Please note that all values here are machine-learned estimates of the indicated method's results, not actual calculations or measurements. Some random noise has been added.

The estimated HSE06 functional places the binding energy (energy released when two neutral defects form a neutral pair) for Au at a site normally held by Ga as a nearest neighbour of an extra Mn atom between lattice sites in Ga2O3 (C2/m) at about 4.7 eV.
Note that the estimated HSE06 neutral-pair binding energy for bixbyite Sc2O3 with a vacancy on the Sc sublattice sitting right next to substitutional S on the O site is 3.0 eV.
System: a defect pair in HfO2 (Pca21) with a single Sr atom replacing Hf next to Ru at an interstitial site (remark: all defects neutral); functional: estimated HSE06; pair binding energy: 5.3 eV.
The predicted binding energy (separated minus paired, all defects neutral) for the Pd interstitial paired with the Pt interstitial at nearest-neighbour distance in bulk 2H-WSe2, using estimated HSE06, is 0.66 eV.
Using estimated HSE06, we find that the neutral-state binding energy for the first-neighbour pair formed by one Co atom in place of a host In atom and a vacancy left by a missing Ga atom in crystalline InGaZnO4, with Ga and Zn ordered in rows is 0.9 eV.
For a complex of Bi on the O sublattice and one Cu atom in place of a host In atom at nearest-neighbour separation in bixbyite In2O3 (remark: all defects neutral), we find the estimated HSE06 pairwise binding energy to be 3.7 eV.
In this work, the neutral-pair binding energy (positive when the pair is more stable than its separate neutral parts) for the Se_P substitutional defect and the Mg-on-In substitution on neighbouring sites in zinc-blende InP at the estimated HSE06 level is 1.9 eV.
The estimated HSE06 result for the complex binding energy (sum of the two neutral formation energies minus that of the neutral pair) of the Ru_i defect trapped at a vacancy on the O sublattice in SnO (P4/nmm) is 1.19 eV.
Within estimated HSE06, the defect binding energy (pair and separate parts all uncharged, positive means bound) for the nearest-neighbour configuration of vanadium at a site normally held by Mo and the Au_Mo substitutional defect in MoS2 (P63/mmc) comes to 0.6 eV.
Turning to substitutional Li on the Al site directly beside one Ge atom in place of a host Al atom in LaAlO3, the estimated HSE06 neutral-state binding energy amounts to 4.8 eV.
Density functional theory with estimated HSE06 puts the defect-pair binding energy for Sb substituting for Te paired with a vacant Te site at nearest-neighbour distance in CdTe (F-43m) (remark: all defects neutral) at 1.1 eV.
For the nearest-neighbour configuration of Se substituting for As and one Nb atom in an interstitial position in AlAs, the defect binding energy (pair and separate parts all uncharged, positive means bound) at the estimated HSE06 level of theory is 0.1 eV.
The estimated HSE06 functional places the defect binding energy (pair and separate parts all uncharged, positive means bound) for one C atom in place of a host Se atom with an adsorbed Hf atom as its nearest neighbour in monolayer WSe2 at 2.1 eV.
The estimated HSE06 value of the neutral-state binding energy for the first-neighbour pair formed by the S-on-O substitution and a single Bi atom replacing O in ZrO2 (P21/c) is 0.8 eV.
Going by estimated HSE06, the binding energy for one Hf atom in an interstitial position and the N-on-O substitution on neighbouring sites in MgO (remark: all defects neutral) should be 5.8 eV.
